Rough figures, taken from calculations and perturbed at random

We ran approximate HSE06 on Ga occupying one Zr site directly beside one Ge atom in place of a host Zr atom in monoclinic ZrO2 in P21/c and found that its binding energy for Ga_Zr(-1) + Ge_Zr(0) → Ga_Zr–Ge_Zr(-1) is 0.58 eV.
We ran approximate HSE06 on a complex of a C_Ga substitution and S at a N site in wurtzite GaN and found that its binding energy (positive if they attract) (Fermi level at mid-gap) is 0.49 eV.